# Surrogate-model predictions for real and hypothetical materials

Q: What does ML-r2SCAN meta-GGA give for Co3Sc2Si [P63/mmc]?
A: The vibrational free energy (298 K) is 1 meV/atom.

Q: What does ML-r2SCAN meta-GGA give for Ag2NiCa6 [P21/c]?
A: The vibrational free energy (298 K) is -52 meV/atom.

Task: estimate the ML-r2SCAN meta-GGA result for Ni2SrO6 [P-31m].
Answer: vibrational free energy (298 K) 51 meV/atom

Task: estimate the ML-r2SCAN meta-GGA result for TiHfGeO6 [P21/c].
Answer: vibrational free energy (298 K) 53 meV/atom